Learned estimates of DFT results for known or invented materials

We ran ML-DD-r2SCANH with spin-orbit coupling on AgDyS2 (Cc) (remark: 4f levels left out) and found that its predicted band gap is 2.59 eV.
When the triclinic NiV2O6 (011) surface is calculated with ML-r2SCAN, the surface energy is 0.61 J/m².